Estimated by a model fitted to DFT

compound & system & theory & remark & +4/+2 charge-state transition energy above the VBM [eV] \\
\hline
bixbyite Sc2O3 & nearest-neighbor pair of a Ga_O substitution and fluorine on the oxygen site & ML-estimated HSE06 & shallow levels aren't counted & 2.52 \\